Compound & Theory & Remark & Result \\
\hline
ZnGa$_2$Se$_4$(001) deposited on Sr$_2$NBr(0001), coincidence cell 2 & ML-r2SCAN+rVV10 with HSE06 band edges & - & valence band step from Sr$_2$NBr to ZnGa$_2$Se$_4$ -0.32 eV \\
LuNiSb(110) deposited on Lu$_2$O$_3$(100) & ML-r2SCAN+rVV10 with HSE06 band edges & - & valence band step from Lu$_2$O$_3$ to LuNiSb 4.05 eV \\
InBr(010) deposited on SiC(110) [F$\bar{4}$3m] & ML-r2SCAN+rVV10 with HSE06 band edges & - & valence band step from SiC to InBr 0.99 eV \\
P42/mnm TiO2(110) on Fm-3m BaO(100) & ML-r2SCAN+rVV10 with HSE06 band edges & - & valence band step from BaO to TiO$_2$ -2.33 eV \\
WSe$_2$(0001) deposited on SrGd$_2$O$_4$(001) & ML-r2SCAN+rVV10 with HSE06 band edges & 4f levels left out & valence band step from SrGd$_2$O$_4$ to WSe$_2$ 1.20 eV \\
Ba$_3$SiO$_5$(110) deposited on Cu$_2$CdSnS$_4$(001) & ML-r2SCAN+rVV10 with HSE06 band edges & - & valence band step from Cu$_2$CdSnS$_4$ to Ba$_3$SiO$_5$ -1.09 eV \\
Fm-3m MgSe(100) on P63/mmc MoSe2(0001) & ML-r2SCAN+rVV10 with HSE06 band edges & - & valence band step from MoSe$_2$ to MgSe -0.17 eV \\
CrN(100) deposited on RbTmO$_2$(10$\bar{1}$4) & ML-r2SCAN+rVV10 with HSE06 band edges & 4f levels left out & valence band step from RbTmO$_2$ to CrN 2.41 eV \\
cubic HfO$_2$(110) deposited on BiGaO$_3$(100) & ML-r2SCAN+rVV10 with HSE06 band edges & - & valence band step from BiGaO$_3$ to HfO$_2$ -0.44 eV \\
Pm-3m SrZrO3(100) on Fm-3m Xe(100), fit 2 & ML-r2SCAN+rVV10 with HSE06 band edges & - & valence band step from Xe to SrZrO$_3$ 2.45 eV \\
NaN$_3$(01$\bar{1}$2) deposited on Si(100), coincidence cell 3 & ML-r2SCAN+rVV10 with HSE06 band edges & - & valence band step from Si to NaN$_3$ -2.95 eV \\
BeSiN$_2$(010) deposited on BeS(110) & ML-r2SCAN+rVV10 with HSE06 band edges & - & valence band step from BeS to BeSiN$_2$ -1.06 eV \\